Estimated by a model fitted to DFT

Q: What does estimated HSE06 hybrid DFT give for the As_Ga–Al_Zn pair in indium gallium zinc oxide (P2/m, #10) (alloy in an ordered configuration)?
A: The association energy (Al_Zn^{+} + As_Ga^{2+} → (Al_Zn-As_Ga)^{3+}, > 0 is attractive) is -0.63 eV.

Task: estimate the surrogate HSE06 hybrid DFT result for the F_i–N_Si pair in 4H-carborundum.
Answer: association energy (N_Si^{-} + F_i^{-} → (N_Si-F_i)^{2-}, > 0 is attractive) 0.55 eV

Q: What does ML-predicted HSE06 hybrid DFT give for the Hf_In–Be_In pair in bixbyite indium sesquioxide (Ia-3, #206)?
A: The association energy (neutral pair from neutral constituents, > 0 is attractive) is 1.99 eV.

Q: What does ML-predicted HSE06 hybrid DFT give for Li on Al's site next to interstitial Li in alpha-Al2O3 (R-3c)?
A: The association energy (Li_Al^{0} + Li_i^{+} → (Li_Al-Li_i)^{+}, > 0 is attractive) is 0.79 eV.

Task: estimate the ML-predicted r2SCAN meta-GGA result for I_i diffusion in monoclinic zirconium oxide (1- charge state).
Answer: migration barrier 1.75 eV

Task: estimate the surrogate r2SCAN meta-GGA result for F_i diffusion in bulk 2H-molybdenum(IV) sulfide (1+ charge state).
Answer: migration barrier 1.14 eV

Q: What does ML-HSE06 hybrid DFT give for the As_O–Al_Ga pair in β-gallia (C2/m, #12) (remark: shallow levels aren't counted)?
A: The acceptor level (0/-) below Ec is 1.51 eV.

Task: estimate the surrogate HSE06 hybrid DFT result for the O_i–Ga_Al pair in 2H-aluminium nitride (remark: shallow levels aren't counted).
Answer: transition level (0/2-) below Ec 2.52 eV

Q: What does ML-HSE06 hybrid DFT give for N_i diffusion in zinc blende indium(III) phosphide (1- charge state)?
A: The migration barrier is 1.69 eV.

Q: What does estimated r2SCAN meta-GGA give for Ba migration by the vacancy mechanism in TiSi2 (Fddd) (C54, on Ti's site, paired with a vacancy of Ti)?
A: The migration barrier is 3.59 eV.

Task: estimate the ML-predicted HSE06 hybrid DFT result for the O_i–Li_i pair in ferroelectric orthorhombic hafnium dioxide (remark: shallow levels aren't counted).
Answer: transition level (-/3-) below Ec 0.36 eV

Task: estimate the ML-HSE06 hybrid DFT result for the F_O–Cd_Si pair in alpha-quartz silicon dioxide.
Answer: association energy (Cd_Si^{2-} + F_O^{-} → (Cd_Si-F_O)^{3-}, > 0 is attractive) -0.51 eV

Q: What does surrogate HSE06 hybrid DFT give for the I_O–Ag_Ti pair in anatase titania (I41/amd, #141) (remark: shallow levels aren't counted)?
A: The transition level (4+/2+) above Ev is 0.93 eV.

Task: estimate the ML-estimated HSE06 hybrid DFT result for the Se_i–Ge_Zn pair in zinc blende ZnSe.
Answer: association energy (Ge_Zn^{2+} + Se_i^{0} → (Ge_Zn-Se_i)^{2+}, > 0 is attractive) 0.31 eV

Task: estimate the surrogate HSE06 hybrid DFT result for the Sn_Mg–Nb_Mg pair in B1 magnesia.
Answer: association energy (Nb_Mg^{0} + Sn_Mg^{-} → (Nb_Mg-Sn_Mg)^{-}, > 0 is attractive) 0.94 eV

Task: estimate the surrogate r2SCAN meta-GGA result for Sb_i diffusion in garnet Y3Al5O12 (5+ charge state).
Answer: migration barrier 2.1 eV

Q: What does surrogate HSE06 hybrid DFT give for Ca on Al's site next to interstitial H in zinc-blende AlAs (F-43m)?
A: The association energy (Ca_Al^{-} + H_i^{-} → (Ca_Al-H_i)^{2-}, > 0 is attractive) is -0.25 eV.

Q: What does surrogate r2SCAN meta-GGA give for Pd migration by the interstitial mechanism in GaAs (F-43m) (zinc-blende, charge 0)?
A: The migration barrier is 0.36 eV.

Task: estimate the ML-HSE06 hybrid DFT result for a vanadium interstitial defect adjacent to a Ta-on-Ga substitution in wurtzite gallium(III) nitride.
Answer: association energy (neutral pair from neutral constituents, > 0 is attractive) 1.23 eV

Q: What does ML-predicted HSE06 hybrid DFT give for As on Zn's site next to N on Te's site in ZnTe (F-43m) (remark: shallow levels aren't counted)?
A: The transition level (0/2-) above Ev is 1.56 eV.

Q: What does ML-predicted HSE06 hybrid DFT give for the Li_i–Mo_B pair in c-boron nitride?
A: The association energy (Mo_B^{3+} + Li_i^{+} → (Mo_B-Li_i)^{4+}, > 0 is attractive) is -1.48 eV.

Task: estimate the surrogate HSE06 hybrid DFT result for the H_i–Cr_i pair in rhombohedral lanthanum aluminum oxide (R-3c, #167) (remark: shallow levels aren't counted).
Answer: transition level (5+/4+) above Ev 0.53 eV

Q: What does ML-estimated HSE06 hybrid DFT give for the Fe_i–Re_C pair in carbon (Fd-3m, #227)?
A: The association energy (Re_C^{2+} + Fe_i^{+} → (Re_C-Fe_i)^{3+}, > 0 is attractive) is -0.37 eV.

Q: What does estimated HSE06 hybrid DFT give for the Ni_i–S_Si pair in elemental silicon-I?
A: The association energy (S_Si^{+} + Ni_i^{0} → (S_Si-Ni_i)^{+}, > 0 is attractive) is 0.2 eV.

Task: estimate the ML-estimated HSE06 hybrid DFT result for the Ti_Si–Te_N pair in beta-trisilicon tetranitride (remark: shallow levels aren't counted).
Answer: triple acceptor level (2-/3-) above Ev 5.78 eV

Task: estimate the ML-r2SCAN meta-GGA result for Pd_i diffusion in zircon-type ZrSiO4 (2+ charge state).
Answer: migration barrier 0.82 eV

Q: What does surrogate HSE06 hybrid DFT give for Hf on Y's site next to P on Y's site in cubic Y2O3 (Ia-3)?
A: The association energy (Fermi level in the middle of the gap, > 0 is attractive) is 0.04 eV.

Q: What does ML-predicted HSE06 hybrid DFT give for the In_Sr–Ba_Sr pair in tetragonal strontium titanium oxide?
A: The association energy (neutral pair from neutral constituents, > 0 is attractive) is -0.14 eV.

Q: What does ML-predicted r2SCAN meta-GGA give for vanadium migration by the interstitial mechanism in SnO (P4/nmm) (tetragonal, charge +2)?
A: The migration barrier is 0.94 eV.

Q: What does ML-r2SCAN meta-GGA give for the O–vacancy pair moving on the Te sublattice in zinc blende cadmium(II) telluride (neutral charge state)?
A: The migration barrier is 1.68 eV.

Task: estimate the surrogate HSE06 hybrid DFT result for the Na_i–Ca_Cu pair in cuprite dicopper oxide.
Answer: association energy (Ca_Cu^{-} + Na_i^{+} → (Ca_Cu-Na_i)^{0}, > 0 is attractive) 0.76 eV